Formula  Theory  Electron barrier [eV]
Zn (0001)/β-gallia-type Al2O3 (100)  ML-r²SCAN+rVV10 with HSE06 band edges  2.68
Pt (111)/InTaO4 (−111)  ML-r²SCAN+rVV10 with HSE06 band edges  2.63
Cu (001)/α-cristobalite-type SiO2 (001)  ML-r²SCAN+rVV10 with HSE06 band edges  3.37
Au (111)/LiGaO2 (010)  ML-r²SCAN+rVV10 with HSE06 band edges  2.28
Ag(111) on LiTaO3(10−10) (lithium niobate structure)  ML-r²SCAN+rVV10 with HSE06 band edges  1.52
Li (110)/KCl (001)  ML-r²SCAN+rVV10 with HSE06 band edges  1.14
Na (110)/LiGaO2 (100)  ML-r²SCAN+rVV10 with HSE06 band edges  0.89
Sr(111) on SrMoO4(001) (scheelite structure)  ML-r²SCAN+rVV10 with HSE06 band edges  0.42
Mo(110) on Si2N2O(110) (sinoite structure)  ML-r²SCAN+rVV10 with HSE06 band edges  3.81
Co(0001) on SnO2(100) (rutile structure)  ML-r²SCAN+rVV10 with HSE06 band edges  -0.24
Mo(110) on Ta2O5(110) (B-type pentoxide structure)  ML-r²SCAN+rVV10 with HSE06 band edges  0.97
Au(001) on TiO2-ended SrTiO3(001) (cubic perovskite structure)  ML-r²SCAN+rVV10 with HSE06 band edges  0.68
NiAl (110)/ZnAl2O4 (001)  ML-r²SCAN+rVV10 with HSE06 band edges  2.34
Al(111) on ZnO(11−20) (wurtzite structure)  ML-r²SCAN+rVV10 with HSE06 band edges  -0.31
TiN (001)/Sn-terminated SrSnO3 (010)  ML-r²SCAN+rVV10 with HSE06 band edges  -0.04
Cu(111) on CeO2(110) (fluorite structure)  ML-r²SCAN+rVV10 with HSE06 band edges  0.94
Cu (001)/ZnAl2O4 (001)  ML-r²SCAN+rVV10 with HSE06 band edges  2.42
Ta (110)/ZnO (10−10)  ML-r²SCAN+rVV10 with HSE06 band edges  -0.27
Tl (0001)/GaN (10−10)  ML-r²SCAN+rVV10 with HSE06 band edges  1.26
Tl (0001)/Hf-terminated SrHfO3 (010)  ML-r²SCAN+rVV10 with HSE06 band edges  2.24
Pb (111)/diamond-type C (110)  ML-r²SCAN+rVV10 with HSE06 band edges  4.11
Os (0001)/MgSiN2 (100)  ML-r²SCAN+rVV10 with HSE06 band edges  3.30
Mo (110)/AlPO4 (10−12)  ML-r²SCAN+rVV10 with HSE06 band edges  2.77
Co (0001)/CdF2 (110)  ML-r²SCAN+rVV10 with HSE06 band edges  0.65
CuPd (110)/zinc blende-type SiC (110)  ML-r²SCAN+rVV10 with HSE06 band edges  0.79
Cr (110)/rutile-type GeO2 (100)  ML-r²SCAN+rVV10 with HSE06 band edges  0.19
Pb(111) on Si3N4(10−10) (α-silicon nitride structure)  ML-r²SCAN+rVV10 with HSE06 band edges  4.06
Re (0001)/LaPO4 (010)  ML-r²SCAN+rVV10 with HSE06 band edges  3.40
Al (111)/rutile-type SiO2 (110)  ML-r²SCAN+rVV10 with HSE06 band edges  3.02
Ni (001)/BaO-terminated BaTiO3 (001)  ML-r²SCAN+rVV10 with HSE06 band edges  1.21
Cd (0001)/CaMoO4 (112)  ML-r²SCAN+rVV10 with HSE06 band edges  0.54
Ni (111)/La-terminated La2SiO5 (010)  ML-r²SCAN+rVV10 with HSE06 band edges  2.52